{"compound": "Sr9Si3SO2", "space_group": "Imma", "method": "ML-r2SCAN", "estimated band gap [eV]": 0.5}
{"compound": "triclinic CaNi4O8 (calcium nickel oxide)", "space_group": "#1", "method": "ML-r²SCAN+U", "estimated band gap [eV]": 0.6}
{"compound": "IrRh5Te10", "space_group": "Cm", "method": "ML-r2SCAN", "estimated band gap [eV]": 0.0}
{"compound": "rhombohedral Hf3Zr3W2C8 (hafnium zirconium tungsten carbide)", "space_group": "#166", "method": "ML-r2SCAN", "estimated band gap [eV]": 0.0}
{"compound": "hexagonal YTa4Te8 (yttrium tantalum telluride)", "space_group": "#194", "method": "ML-r2SCAN", "estimated band gap [eV]": 0.0}
{"compound": "monoclinic ScNi2MoO6 (scandium nickel molybdenum oxide)", "space_group": "#15", "method": "ML-r²SCAN+U", "estimated band gap [eV]": 1.3}
{"compound": "orthorhombic MoRhSi (molybdenum rhodium silicide)", "space_group": "#62", "method": "ML-r2SCAN", "estimated band gap [eV]": 0.0}
{"compound": "triclinic Ru2O6W", "space_group": "#2", "method": "ML-r²SCAN+rVV10", "estimated band gap [eV]": 0.0}